Estimated by a model fitted to DFT

ML-estimated hybrid DFT (HSE06) run on c-indium oxide, Ca atom occupying an In lattice site paired with a W atom occupying an In lattice site (CaIn–WIn) finished: binding energy (positive if they attract) (Ca_In(-1) + W_In(+3) → Ca_In–W_In(+2)) = 1.35 eV
estimated hybrid DFT (HSE06) run on silicon (Si), Sn at a substitutional site paired with interstitial Be (Sn_Si–Beᵢ) finished: binding energy (positive if they attract) (Sn_Si(0) + Be_i(0) → Sn_Si–Be_i(0)) = 0.24 eV
surrogate hybrid DFT (HSE06) run on α-quartz silica, As atom occupying a Si lattice site paired with interstitial K (As_Si–Kᵢ) finished: binding energy (positive if they attract) (As_Si(-1) + K_i(-1) → As_Si–K_i(-2)) = 0.68 eV
ML-estimated hybrid DFT (HSE06) run on 2H-molybdenum disulfide (P6₃/mmc), interstitial H paired with a native S interstitial (Hᵢ–Sᵢ) finished: binding energy (positive if they attract) (Fermi level at the valence band's top) = 0.34 eV
ML-estimated hybrid DFT (HSE06) run on theta-alumina, Na atom occupying an Al lattice site paired with interstitial Na (Na_Al–Naᵢ) finished: binding energy (positive if they attract) (Na_Al(-1) + Na_i(+1) → Na_Al–Na_i(0)) = 1.06 eV
surrogate hybrid DFT (HSE06) run on m-hafnium oxide, As atom occupying a Hf lattice site paired with a native O interstitial (As_Hf–Oᵢ) finished: binding energy (positive if they attract) (As_Hf(+1) + O_i(+2) → As_Hf–O_i(+3)) = -0.05 eV
ML-estimated hybrid DFT (HSE06) run on gallium nitride (GaN), Ca atom occupying a Ga lattice site paired with a Te atom occupying a N lattice site (CaGa–TeN) finished: binding energy (positive if they attract) (between neutral defects) = 3.29 eV